Rough figures, taken from calculations and perturbed at random.

The approximate r2SCAN meta-GGA number for the diffusion activation energy of migration of the Cr_Cu–V_Cu pair in copper (Cu) is about 1.9 eV.
The approximate r2SCAN meta-GGA number for the diffusion activation energy of migration of the Ni_Ta–V_Ta pair in tantalum metal (Ta) (Im-3m, bcc) is about 4.33 eV.
Estimated diffusion activation energy for migration of the Ti_Rh–V_Rh pair in metallic rhodium (Rh) (approximate r2SCAN meta-GGA): about 3.27 eV.
With the approximate r2SCAN meta-GGA functional, the diffusion activation energy for migration of the Co_Ti–V_Ti pair in titanium (Ti) (P6₃/mmc, hcp) (remark: The search reached its limit of time before it had tried every likely hop, so a lower path is likelier than usual) works out to about 2.94 eV.
For the diffusion activation energy for Re migration by the vacancy mechanism in Nb (Im-3m, bcc, on Nb's site, paired with a vacancy of Nb), the approximate r2SCAN meta-GGA value is about 4.45 eV.
